Estimates, from a fitted model

Room-temperature ML-estimated mean atomic volume of Tl2ZnS5Bi2: 26.0 Å³/atom
Room-temperature ML-estimated mean atomic volume of BaEr1.94Ho0.06Te4: 34.3 Å³/atom
Room-temperature ML-estimated mean atomic volume of Ge2Y3Br3O7: 17.17 Å³/atom
Room-temperature ML-estimated mean atomic volume of GdNbGe: 21.3 Å³/atom
Room-temperature ML-estimated mean atomic volume of CrO8Sr5: 15.26 Å³/atom
Room-temperature ML-estimated mean atomic volume of Nb3Si2Tl13S18: 26.2 Å³/atom
Room-temperature ML-estimated mean atomic volume of Rb2ZnS2: 29.8 Å³/atom
Room-temperature ML-estimated mean atomic volume of NaAlLi2CO5: 10.43 Å³/atom
Room-temperature ML-estimated mean atomic volume of Ce4Mo1.99Pt0.01O11: 14.05 Å³/atom
Room-temperature ML-estimated mean atomic volume of Ca0.0425Mg0.9575O: 9.53 Å³/atom
Room-temperature ML-estimated mean atomic volume of Dy6MgAl7Fe2Ge4 (P4/mbm, #127): 19.33 Å³/atom
Room-temperature ML-estimated mean atomic volume of (NH4)2AgInF6: 9.72 Å³/atom